# Predictions of a model fitted to DFT (not calculations)

| crystal | symmetry | theory | remark | highest optical phonon frequency at Γ [cm⁻¹] |
|---|---|---|---|---|
| europium fluorochloride | P4/nmm | ML-DFT-r2SCAN | without LO-TO splitting | 309 |
| SrCaH₂F₂ | Pccn | ML-DFT-r2SCAN | without LO-TO splitting | 983 |
| BaCu3Ni4(P2O7)4 | P2 | ML-r²SCAN+U | without LO-TO splitting | 1232 |
| KSiBO₄ | P31c | ML-DFT-r2SCAN | without LO-TO splitting | 1195 |
| NaGaSi2P4 | I-4 | ML-r²SCANh | without LO-TO splitting | 499 |
| La₃Y₂Sn₂₅ | Immm | ML-DFT-r2SCAN | without LO-TO splitting | 165 |
| CsAg₃PbS₄ | P1̄ | ML-DFT-r2SCAN | without LO-TO splitting | 325 |
| BaCuS3 | P21 | ML-DFT-r2SCAN | without LO-TO splitting | 475 |
| CsLuCdTe₃ | Cmcm | ML-DFT-r2SCAN | without LO-TO splitting | 166 |
| Sr₅O₄ | R3̄m | ML-DFT-r2SCAN | without LO-TO splitting | 384 |
| Ag2FeSiS4 | Pmn21 | ML-DFT-r2SCAN | without LO-TO splitting | 502 |
| Li₂ReO₃ | R3̄c | ML-DFT-r2SCAN | without LO-TO splitting | 754 |
| Hg₂SnSe₄ | I4̄ | ML-r²SCAN+rVV10 | without LO-TO splitting | 233 |
| Na4MgB(PO4)3 | R3c | ML-DFT-HSE06 | without LO-TO splitting | 1317 |
| KLiBiCl₅ | C2/c | ML-r²SCAN+rVV10 | without LO-TO splitting | 358 |
| laurionite-type barium hydroxychloride | - | ML-DFT-r2SCAN | without LO-TO splitting | 3775 |
| magnesium orthotitanate | P4₃22 | ML-PBEsol+U | without LO-TO splitting | 720 |
| Fr₄Na₃LiP₄H₄ | P1 | ML-r²SCAN+rVV10 | without LO-TO splitting | 2306 |
| SrZn2 | Imma | ML-DFT-r2SCAN | without LO-TO splitting | 153 |
| VRhGa2 | Fm-3m | ML-DFT-r2SCAN | without LO-TO splitting | 233 |
| Sr₄O₃F₂ | R3̄m | ML-DFT-r2SCAN | without LO-TO splitting | 435 |
| Mn₂TiS₆ | C2/m | ML-r²SCAN+rVV10 | without LO-TO splitting | 382 |
| CaPtH6 | F-43m | ML-r²SCAN+rVV10 | without LO-TO splitting | 2511 |
| BaYO(BO₃) | P6̄ | ML-DFT-r2SCAN | without LO-TO splitting | 1271 |